Estimated by a model fitted to DFT

Task: estimate the ML-estimated r2SCAN+rVV10 result for Pm-3m PrCd(100) on P-3m1 CaCd2Sb2(0001) (remark: this method failed a lab check: work of separation).
Answer: work of separation 1.71 J/m²

Task: estimate the ML-estimated r2SCAN+rVV10 result for hexagonal Ti2GaC(0001) on a cubic GaN(111)A substrate (remark: this method failed a lab check: work of separation).
Answer: work of separation 5.04 J/m²

Task: estimate the ML-estimated r2SCAN+rVV10 result for orthorhombic Rb2PtS2(011) on a trigonal SrMg2Bi2(0001) substrate.
Answer: work of separation 0.45 J/m²

Q: What does ML-estimated r2SCAN+rVV10 give for cubic Mo3Si(111) on an α2-Ti3Al(0001) substrate?
A: The work of separation is 4.17 J/m².

Task: estimate the ML-estimated r2SCAN+rVV10 result for monoclinic NbAs2(20-1) on a cubic NbN(100) substrate.
Answer: work of separation 1.7 J/m²

Task: estimate the ML-estimated r2SCAN+rVV10 result for TiN(001) on Ga2O3(100) (β-gallia structure) (remark: this method failed a lab check: a work of adhesion's change between two substrates).
Answer: work of separation 0.79 J/m²

Task: estimate the ML-estimated r2SCAN+rVV10 result for tetragonal Zr9S2(001) on a cubic SrTe(100) substrate (remark: this method failed a lab check: work of separation).
Answer: work of separation 1.09 J/m²

Task: estimate the ML-estimated r2SCAN+rVV10 result for hexagonal VB2(10-11) on a hexagonal LaCu2(10-10) substrate.
Answer: work of separation 3.17 J/m²

Q: What does ML-estimated r2SCAN+rVV10 give for P6/mmm ScB2(10-11) on Fm-3m TaC(100)?
A: The work of separation is 2.36 J/m².

Q: What does ML-estimated r2SCAN+rVV10 give for P21/c Co2Al9(001) on Pm-3m FeCo(110)?
A: The work of separation is 3.89 J/m².

Task: estimate the ML-estimated r2SCAN+rVV10 result for orthorhombic ScGe2(021) on a cubic MgPd(111) substrate.
Answer: work of separation 2.89 J/m²

Task: estimate the ML-estimated r2SCAN+rVV10 result for D022 NbGa3(001) on a monoclinic PbTi3O7(001) substrate (remark: this method failed a lab check: work of separation).
Answer: work of separation 1.51 J/m²